In<sub>24</sub>Y<sub>5</sub>Sr<sub>4</sub> [R3m] / ML-r²SCAN / ε<sub>2</sub>^inter(0.5 eV) 99
SnZn<sub>3</sub>Nb<sub>12</sub> [Pmmm] / ML-r²SCAN / ε<sub>2</sub>^inter(0.5 eV) 126
Zr<sub>9</sub>SiNi<sub>6</sub>C<sub>3</sub>S<sub>5</sub> [Cmcm] / ML-r²SCAN / ε<sub>2</sub>^inter(0.5 eV) 51
In<sub>4</sub>AgY<sub>5</sub> [P-3c1] / ML-r²SCAN / ε<sub>2</sub>^inter(0.5 eV) 31.9
Zn<sub>3</sub>AuCu<sub>2</sub> [Cmmm] / ML-r²SCAN / ε<sub>2</sub>^inter(0.5 eV) 52
TaCa<sub>5</sub>Ge<sub>2</sub> [P-4m2] / ML-r²SCAN / ε<sub>2</sub>^inter(0.5 eV) 20.1
NiTi<sub>5</sub>Sb<sub>3</sub> [P6<sub>3</sub>/mcm] / ML-r²SCAN / ε<sub>2</sub>^inter(0.5 eV) 67
Cu2IrGa [F-43m] / ML-r²SCAN / ε<sub>2</sub>^inter(0.5 eV) 47